Sr2SnO4 (21-30) surface (P-62m) by ML-DFT-r2SCAN → E_vac − E_VBM 4.4 eV
CsCuWSb4 (110) surface (I-4) by ML-r2SCAN+rVV10 → E_vac − E_VBM 3.7 eV
Ba4US6 (R-3c), (0001) surface by ML-DFT-r2SCAN → E_vac − E_VBM 3.2 eV
ZnMgTe2 (11-20) surface (R3m) by ML-r2SCAN+rVV10 → E_vac − E_VBM 5.7 eV
AsSbSe3 (100) surface (Pnma) by ML-r2SCAN+rVV10 → E_vac − E_VBM 5.2 eV
YAl3O6 (100) surface (C2/c) by ML-r2SCAN+rVV10 → E_vac − E_VBM 6.6 eV
VBiO4 (011) surface (C2/c) by ML-r2SCAN+rVV10 → E_vac − E_VBM 6.2 eV
BaSb2Se4 (101) surface (Pnma) by ML-DFT-r2SCAN → E_vac − E_VBM 5.1 eV
Y2H4Se (0001) surface (R-3m) by ML-DFT-r2SCAN → E_vac − E_VBM 5.6 eV
KTaTeO6 (P-6c2), (0001) surface by ML-r2SCAN+rVV10 → E_vac − E_VBM 5.6 eV
Mg3Mo2O9 (102) surface (Pnma) by ML-DFT-r2SCAN → E_vac − E_VBM 7.2 eV
KCaCuH4 (101) surface (P21/m) by ML-DFT-r2SCAN → E_vac − E_VBM 3.4 eV